Throughout this document, values are a machine-learned model's estimates of what the named functional would produce, not calculations or measurements. Some random noise has been added.

For the best-site segregation energy of S occupying one Si site where Mo meets Si(111) (remark: an idealized interface), ML-estimated r2SCAN yields -2.4 eV.
ML-estimated r2SCAN puts the minimum segregation energy (interface minus semiconductor interior, at the most favourable site) for the W interstitial at the interface of Mo on Ge(110) (remark: an idealized interface) at about -4.0 eV.
ML-estimated r2SCAN puts the segregation energy (negative when the best interface site is more stable than a site inside the semiconductor) for N substituting for Si at the interface between Gd3Si5 and Si(110) (remark: an idealized interface) at -3.22 eV.
This section concerns an interstitial Pd atom at the amorphous Sc0.9Hf0.1O1.55/Si(001) interface (remark: an idealized interface; a learned potential made the glass), whose segregation energy (minimum dopant energy over interface sites minus its energy within the semiconductor) in ML-estimated r2SCAN is -0.87 eV.
The value we adopt for the ML-estimated r2SCAN interfacial segregation energy of Na at an interstitial site in the interfacial region of amorphous Y2O3/Si(001) (remark: an idealized interface; a learned potential made the glass) is -2.39 eV.
For the Ta_i defect located at the Si(001)/Os boundary (remark: an idealized interface), the ML-estimated r2SCAN dopant segregation energy (positive if the dopant prefers the semiconductor interior to every interface site) is -2.8 eV.
Turning to the Sb-on-Si substitution sitting between the Ni3Sn4 (relaxed from COD 2106093) film and the Si(001) surface (remark: an idealized interface), the ML-estimated r2SCAN interface segregation energy (referenced to the dopant inside the semiconductor, negative if the best interface site attracts it) amounts to about -0.9 eV.
The segregation energy (negative when the best interface site is more stable than a site inside the semiconductor) obtained with ML-estimated r2SCAN for Se occupying one Ge site at the interface of Ge(110) with an overlayer of CaSi (remark: an idealized interface) is -2.2 eV.
When a single Ti interstitial in the interfacial region of TaC/SiGe(001) (remark: an idealized interface) is treated with ML-estimated r2SCAN, the segregation energy (energy change on moving the dopant from inside the semiconductor to its most stable interface site) is about -2.8 eV.
[ML-estimated r2SCAN] The bulk-to-interface segregation energy for a substitutional In atom located at the Si(110)/PdSi boundary (remark: an idealized interface) is -1.6 eV.
With the ML-estimated r2SCAN functional, the segregation energy (energy change on moving the dopant from inside the semiconductor to its most stable interface site) for Zn occupying one Si site at the plane of contact between ScGe (CrB type) and Si(110) (remark: an idealized interface) works out to about -2.5 eV.
ML-estimated r2SCAN predicts the interfacial dopant segregation energy for the Li interstitial located at the SiGe(001)/Ti boundary (remark: an idealized interface) to be -1.2 eV.
